Neural-network predictions (not first-principles results)

According to ML-DD-r2SCANH with spin-orbit coupling, Na4MgSi2Se6 [P2/m] has an estimated energy band gap of 4.07 eV. At the ML-HSE level, Zn3AsI3 [Pm] shows an estimated energy band gap of 2.40 eV. According to ML-HSE, Sr2BiPdO6 [P2_1/c, No. 14] has an estimated energy band gap of 0.04 eV. At the ML-HSE level, LiAgF2 [C2/m, No. 12] shows an estimated energy band gap of 3.29 eV. At the ML-HSE level, Sn2MgRh [I-4m2, No. 119] shows an estimated energy band gap of 0.00 eV. According to ML-HSE, Mn6Te3SeS8 [Cm, No. 8] has an estimated energy band gap of 0.00 eV. According to ML-HSE, Y2Ti2Cu2PPt5 [Amm2, No. 38] has an estimated energy band gap of 0.00 eV. At the ML-GW (G₀W₀@r2SCAN) level, Mg5Te3Se2 [I-4m2, No. 119] shows an estimated energy band gap of 3.84 eV. At the ML-HSE level, Na9Ni7Al12O36 [C2/m, No. 12] shows an estimated energy band gap of 2.31 eV. At the ML-HSE level, CsSr3Br7 [Cmcm] shows an estimated energy band gap of 5.38 eV. At the ML-HSE level, C11H11NO4Cr [P-1] shows an estimated energy band gap of 3.81 eV. According to ML-GW (G₀W₀@r2SCAN), Al4GeS4 [F-43m] has an estimated energy band gap of 3.35 eV. According to ML-HSE, Pt(CO3)2 [P21/c] has an estimated energy band gap of 3.13 eV. At the ML-HSE06+D3 level, Bi3Ir2Se2S6 [P-1, No. 2] shows an estimated energy band gap of 0.03 eV. According to ML-HSE, CuRhSe2S2 [P21/c] has an estimated energy band gap of 0.37 eV. According to ML-HSE, C18H16Cl4O [C2/c, No. 15] has an estimated energy band gap of 4.26 eV. At the ML-HSE level, AgCd2GaSe4 [P2_1/c, No. 14] shows an estimated energy band gap of 1.53 eV. At the ML-HSE level, La5Bi3O12 [P2_12_12_1, No. 19] shows an estimated energy band gap of 3.68 eV. According to ML-HSE, CuCrTeO6 [P4_2nm, No. 102] has an estimated energy band gap of 1.08 eV. According to ML-HSE, GeCu3F9 [P2_1/m, No. 11] has an estimated energy band gap of 0.06 eV. At the ML-HSE level, Sr2YS3 [C2/m] shows an estimated energy band gap of 0.00 eV. At the ML-DD-RSH-CAM with spin-orbit coupling level, Ba2Al2Te5 [P1, No. 1] shows an estimated energy band gap of 2.60 eV. At the ML-HSE level, MnCl3 (manganese trichloride) [P2_1/c, No. 14] shows an estimated energy band gap of 1.83 eV. According to ML-HSE, Cs8KRb3Mo4Cl24 [Pmn2_1, No. 31] has an estimated energy band gap of 3.48 eV.